* CaSc2TiO6 (R3), interstitial H: ML-hybrid DFT (HSE06) (remark: further charges may be stable) E(-1/0) - E$_{VBM}$ 4.50 eV
* glassy SnO$_{2}$–ZrO$_{2}$–B$_{2}$O$_{3}$ (67 mol% SnO$_{2}$, 29.9 mol% ZrO$_{2}$, 3.1 mol% B$_{2}$O$_{3}$): ML-r2SCAN+rVV10 (remark: a learned potential made the glass) ΔE$_{f}$ -2.32 eV atom⁻¹
* K$_{6}$NaCr$_{4}$AgO$_{16}$ (P$\bar{3}$m1, trigonal): ML-r2SCAN+U and HSE06 high-frequency dielectric constant 3.04
* CaAl11Ga3Ag2Rh4 (Cm): ML-DFT (r2SCAN) predicted band gap 0.00 eV
* glassy Si$_{54}$S$_{23}$Sn$_{12}$Te$_{11}$: ML-r2SCAN with HSE06's shift (remark: a learned potential made the glass; this method failed a lab check) predicted Tauc gap 1.06 eV
* Mg$_{3}$Ta$_{2}$O$_{8}$ (C2/c, monoclinic): ML-DFT (r2SCAN) predicted band gap 5.10 eV
* GaSnSe$_{2}$ (P3m1, trigonal), neutral tin vacancy, in the tin-rich limit: ML-r2SCAN+rVV10 formation enthalpy 0.11 eV
* MnTiSb2O8 (C2/c), (001) surface, from the bulk band edges: ML-r2SCAN+U ionization potential 6.07 eV
* glassy As$_{32}$Te$_{32}$Sb$_{20}$Se$_{16}$: an ML model of a learned potential density ρ 5.34 g/cm3
* Sr$_{6}$Y$_{3}$Ga$_{7}$Ni$_{14}$B$_{6}$ (P3, trigonal): ML-DFT (r2SCAN) predicted band gap 0.00 eV
* Ca$_{2}$PaN$_{3}$ (C2/c, monoclinic), antisite protactinium on the calcium sublattice, in the growth limit that most favours this defect: ML-r2SCAN with HSE06 band edges (remark: further charges may be stable) formation energy with the Fermi level at midgap -1.18 eV
* AlBi3Se6 (P21/c): ML-r2SCAN and r2SCAN+rVV10 static relative permittivity 48.6
* RbSc5Te8 (C2/m), (10-1) surface: ML-DFT (r2SCAN) ionization potential 4.84 eV
* amorphous Si63Mg28Co9 oxide: ML-DFT (r2SCAN) (remark: a learned potential made the glass) static k value 6.01
* BeSi$_{2}$Sb$_{2}$ (I$\bar{4}$, tetragonal), neutral antimony vacancy, in the antimony-rich limit: ML-r2SCAN+rVV10 formation enthalpy 3.00 eV
* K(110) on PbO(001) (litharge structure): ML-r2SCAN+rVV10 (remark: this method failed a lab check) work of separation 0.19 J m-2
* LiYN$_{2}$O$_{7}$ (P2$_{1}$, monoclinic): ML-DFT (r2SCAN) high-frequency dielectric constant ε$_{∞}$ (r2SCAN) 2.55
* Nb(100) [Im$\bar{3}$m] deposited on NiSi(011) [Pnma]: ML-r2SCAN+rVV10 (remark: this method failed a lab check) work of separation 4.28 J m-2
* Sc$_{2}$AlIrO$_{6}$ (P2$_{1}$/m, monoclinic), (0 1 0)-oriented surface: ML-DFT (r2SCAN) ionization potential 4.34 eV
* interface between Tl$_{3}$Pt and HfSiO$_{4}$, with 7 interfacial O atoms per nm²: ML-DFT (r2SCAN) (remark: a learned potential made the glass) unrelaxed work of separation 1.59 J m-2
* amorphous Bi42Ba37P21 oxide: ML-r2SCAN+rVV10 (remark: a learned potential made the glass) density ρ 6.17 g/cm3
* 1L MoSe$_{2}$ on a VSe$_{2}$ electrode: ML-r2SCAN+rVV10 unrelaxed work of separation W$_{sep}$ 0.32 J m-2
* FePO4 (Pnma), (101) surface, from the bulk band edges: ML-r2SCAN+U ionization potential 8.47 eV
* AgNbO3/CaZrO3 on LSAT(001): an ML model of a dielectric-dependent hybrid+SOC (remark: this method failed a lab check) valence band offset of the first layer with respect to the second layer 1.36 eV